These calculated values have been blurred a little, so none is exact

* monoclinic hafnium(IV) oxide (P2₁/c), N replacing O paired with N replacing O (NO–NO): approximate hybrid DFT (HSE06) E(4+/3+) - E_VBM 1.53 eV